ML estimates for known or invented materials

[ML-hybrid DFT (HSE06)] amorphous Si73Al16Ta11 oxynitride with 38% N (remark: a learned potential made the glass): predicted bandgap with tail states = 3.62 eV
[an ML model of a dielectric-dependent hybrid + SOC] junction between β-(Al0.25Ga0.75)2O3 and β-Al0.5In0.25Ga1.25O3 on β-Al0.5Ga1.5O3(010) (remark: this method failed a lab check): ΔE_v (first layer relative to the second layer) = -0.05 eV
[ML-r²SCAN with HSE06's shift] amorphous Ge42In19S29Te10 (remark: a learned potential made the glass; this method failed a lab check): predicted band gap energy by the Tauc method = 0.43 eV
[ML-HSE06+D3] TlAg2NbTe4 in I-42m: predicted VBM–CBM gap = 1.23 eV